According to ML-r2SCAN, ScTi4In (space group P3m1) has a negative ratio of transverse to axial strain of 0.296.
At the ML-r2SCAN level, trigonal MgVAsO$_{6}$ (space group No. 163) shows a negative ratio of transverse to axial strain of 0.287.
At the ML-r2SCAN+rVV10 level, monoclinic C$_{15}$H$_{14}$O$_{5}$ (space group No. 4) shows a negative ratio of transverse to axial strain of 0.310.
According to ML-r2SCAN+rVV10, cubic CsCaBr$_{3}$ (space group No. 221) has a negative ratio of transverse to axial strain of 0.259.
At the ML-r2SCAN+U level, Fr2MnO2 (space group C2/c) shows a negative ratio of transverse to axial strain of 0.353.
According to ML-r2SCAN, monoclinic Sr$_{3}$In$_{2}$(PO$_{4}$)$_{4}$ (space group No. 14) has a negative ratio of transverse to axial strain of 0.268.
At the ML-r2SCAN+rVV10 level, C13H6O4Te5 (space group Cm) shows a negative ratio of transverse to axial strain of 0.290.
At the ML-r2SCAN+U level, tetragonal YTeO$_{3}$ (space group No. 83) shows a negative ratio of transverse to axial strain of 0.281.
According to ML-r2SCAN, Sc2GaCu2Si (space group P-1) has a negative ratio of transverse to axial strain of 0.244.
According to ML-r2SCAN+rVV10, orthorhombic CoTaS$_{4}$ (space group No. 31) has a negative ratio of transverse to axial strain of 0.261.
According to ML-r2SCAN, monoclinic Hf$_{3}$In$_{2}$B$_{4}$ (space group No. 12) has a negative ratio of transverse to axial strain of 0.235.
At the ML-r2SCAN+rVV10 level, tetragonal Ca$_{5}$AsTe$_{4}$ (space group No. 139) shows a negative ratio of transverse to axial strain of 0.263.
At the ML-r2SCAN level, tetragonal Co$_{4}$Sn$_{3}$Ge (space group No. 123) shows a negative ratio of transverse to axial strain of 0.305.
According to ML-r2SCAN, tetragonal Mg$_{2}$PdZn$_{7}$ (space group No. 115) has a negative ratio of transverse to axial strain of 0.350.
At the ML-r2SCAN+rVV10 level, triclinic ZrGa$_{2}$As$_{2}$Ir$_{3}$O$_{2}$ (space group No. 2) shows a negative ratio of transverse to axial strain of 0.314.
According to ML-r2SCAN, monoclinic Zr(C$_{2}$O$_{4}$)(OLi)$_{2}$ (space group No. 9) has a negative ratio of transverse to axial strain of 0.297.